Bi$_2$Sr$_3$TeO$_9$ [P$\bar{3}$c1] | ML-r²SCAN shifted to the HSE06 gap | ideal solar conversion efficiency of a 0.5 micron thick PV cell without phonon-assisted absorption: 0.8 %
GdCr$_3$O$_6$ [Pnma] | ML-r²SCAN+U shifted to the HSE06 gap | ideal solar conversion efficiency of a 0.5 micron thick PV cell without phonon-assisted absorption: 0.3 %
C$_{10}$H$_8$MnN$_{14}$ [P$\bar{1}$] | ML-r²SCAN+rVV10 shifted to the HSE06 gap | ideal solar conversion efficiency of a 0.5 micron thick PV cell without phonon-assisted absorption: 4.9 %
PbCs$_2$F$_6$ [P$\bar{3}$m1] | ML-r²SCAN shifted to the HSE06 gap | ideal solar conversion efficiency of a 0.5 micron thick PV cell without phonon-assisted absorption: 0.0 %